Surrogate-model predictions

theta-Al2O3 [C2/m], one Sn atom in place of a host Al atom adjacent to Sn substituting for Al | ML-estimated HSE06 (remark: shallow levels aren't counted) | transition level above valence band (0/-2): 5.54 eV
beta-Si3N4, first-neighbour pair formed by one P atom in place of a host N atom and a single Ba atom replacing Si | ML-predicted HSE06 | fixed-charge binding energy (q = -2): 0.31 eV
GaN [P63mc], As_Ga–V_Ga complex in the -3 charge state, wurtzite | ML-estimated r2SCAN | activation energy for migration: 2.54 eV
wurtzite AlN [P63mc], Li occupying one Al site with the In-on-Al substitution as its nearest neighbour | ML-predicted HSE06 (remark: shallow levels aren't counted) | (+1/0) level measured from the valence band maximum: 0.45 eV